Properties predicted by machine learning for possibly hypothetical materials:

We ran ML-HSE06 on triclinic C21 Cu36 Te8 (P1) and found that its estimated E_g^SOC is 0.1 eV.
When hexagonal F6 Hf1 Rb2 (P-62m) is calculated with ML-r2SCAN, the (e_31,f²/ε)_max is 0.9 GPa.
When Fe5As2Te2 (P42/m) is calculated with ML-r2SCAN, the mean atomic volume is 19 Å³ per atom.
When a Zn atom occupying a Te lattice site in tetragonal Ga2 Te3 (I41md) (under the most favorable growth conditions for the defect) is calculated with ML-r²SCAN+rVV10 with HSE06 band edges (remark: further charges may be stable), the formation energy at the VBM for charge state -1 is 3.4 eV.
We ran ML-r2SCAN on tetragonal Ag3 Ga9 Pt18 V2 Y16 (P4/mmm) and found that its energy of the lowest plasmon mode is 13 eV.
When rhombohedral Te3 Y2 (R-3) is calculated with ML-r²SCAN+rVV10, the hydrostatic bulk modulus is 36 GPa.
We ran ML-r2SCAN on a hexagonal Ga1 K1 O2(10-10) slab (P63/mmc) and found that its estimated surface bandgap E_g is 2.8 eV.
When R-3m Sr2NBr(0001) on P3221 SiO2(10-11), fit 2 is calculated with ML-r²SCAN+rVV10 with HSE06 band edges, the conduction band discontinuity ΔE_c (positive if higher in the film) is -0.9 eV.
We ran ML-r²SCAN+rVV10 on monoclinic Br2 Ge7 H4 O1 (P21) and found that its C33 is 27 GPa.
We ran ML-r2SCAN on CaBi2O4 (Pnma) and found that its C11 is 86 GPa.
We ran ML-r2SCAN on orthorhombic In1 Ni6 Si1 (Pmm2) and found that its spectral width of the hyperbolic regime is 0.00 eV.
When orthorhombic In15 Mg8 Pr1 Sn21 (Cmmm) is calculated with ML-r2SCAN, the C11 is 69 GPa.
We ran ML-r²SCAN+rVV10 with HSE06 band edges on Pm-3m TmAu(110) on C2 BaTi2O5(10-1) (remark: this method failed a lab check; 4f levels left out) and found that its hole Schottky barrier is 3.4 eV.
When monoclinic Hf1 Sc1 V2 Zn20 (P2/m) is calculated with ML-r2SCAN, the solar absorptance α_s (opaque) is 40 %.
We ran ML-r²SCAN+rVV10 on Ag4SnTe4 (Cmcm) and found that its density of states at the Fermi level is 0.031 per eV per atom.
We ran ML-r2SCAN on Ca2Nb2Ir3 (R-3m) and found that its λ at the reflectance dip is 471 nm.